Surrogate-model predictions

Ba2Nb5O9 (001) on a tetragonal MoO2 (100) substrate
functional: ML-predicted r²SCAN+rVV10
interfacial work of separation: 1.95 J m⁻²

TiB (001) on a PrMg2 (111) substrate
functional: ML-predicted r²SCAN+rVV10
interfacial work of separation: 3.13 J m⁻²

TaB2 (0001) on a RuO2 (101) substrate
functional: ML-predicted r²SCAN+rVV10
interfacial work of separation: 5.12 J m⁻²

ZrC (100) on a ZnTe (100) substrate
functional: ML-predicted r²SCAN+rVV10
remark: this method failed a lab check: work of separation
interfacial work of separation: 0.86 J m⁻²

P6/mmm NbB2(10-11) on P6/mmm YCu5(10-10)
functional: ML-predicted r²SCAN+rVV10
interfacial work of separation: 2.82 J m⁻²

MoP (10-11) on an IrSi (010) substrate
functional: ML-predicted r²SCAN+rVV10
interfacial work of separation: 3.62 J m⁻²

ZrN (100) on a Ca2SnO4 (010) substrate
functional: ML-predicted r²SCAN+rVV10
remark: this method failed a lab check: work of separation
interfacial work of separation: 2.46 J m⁻²

TbVO4 (100) on a GdVO4 (100) substrate
functional: ML-predicted r²SCAN+rVV10
interfacial work of separation: 1.6 J m⁻²

YSe (100) on a MgSe2 (100) substrate
functional: ML-predicted r²SCAN+rVV10
remark: this method failed a lab check: work of separation
interfacial work of separation: 1.46 J m⁻²

Pmmn Ag3Sn(001) on Pmc21 ScAlN2(100) [wurtzite (11-20)]
functional: ML-predicted r²SCAN+rVV10
remark: this method failed a lab check: work of separation
interfacial work of separation: 1.24 J m⁻²

Im-3m Fe(110) on Pnma Cr3C(011)
functional: ML-predicted r²SCAN+rVV10
interfacial work of separation: 5.27 J m⁻²

Fe (110) on a RuSb2 (010) substrate
functional: ML-predicted r²SCAN+rVV10
remark: this method failed a lab check: work of separation
interfacial work of separation: 2.46 J m⁻²

ZnGeO3 (0001) on an InAs (111)A substrate
functional: ML-predicted r²SCAN+rVV10
interfacial work of separation: 0.78 J m⁻²

VN (100) on a TiO (201) substrate
functional: ML-predicted r²SCAN+rVV10
interfacial work of separation: 2.62 J m⁻²

ZrMo2 (100) on a Hf (0001) substrate
functional: ML-predicted r²SCAN+rVV10
interfacial work of separation: 4.19 J m⁻²

Fm-3m Al(110) on F-43m NiMnSb(111)
functional: ML-predicted r²SCAN+rVV10
interfacial work of separation: 2.67 J m⁻²